According to ML-PBEsol, the (100) surface of Mn5Nb5GeIr3 (space group P-4b2) has a work function φ of 4.4 eV.
At the ML-r2SCAN level, CaMgCu2 (space group R-3m) shows a G-modulus of 23 GPa.
At the ML-r2SCAN level, amorphous 32.4La2O3·62.1SiO2·5.5Al2O3 (remark: a learned potential made the glass) shows a predicted Eg (with band tails) of 4.5 eV.
According to ML-r2SCAN+rVV10 with HSE06 band edges, an α2-Ti3Al(0001)/rhombohedral Bi2Te3(0001) stack, fit 2 (remark: this method failed a lab check) has an electron injection barrier of -0.7 eV.
According to ML-r2SCAN, hexagonal Al2 Ti1 (space group No. 194) has a plasma energy of 2.0 eV.
According to ML-r2SCAN, TiIn10CoAg2Ge (space group P-6m2) has an E_form of 0.0 eV/atom.
At the ML-r2SCAN level, tetragonal As1 La5 Pt2 (space group No. 140) shows a bulk modulus K of 59 GPa.
At the ML-r2SCAN+rVV10 level, NbSe2/1L-MoSe2 shows a Wad (unrelaxed) of 0.3 J/m².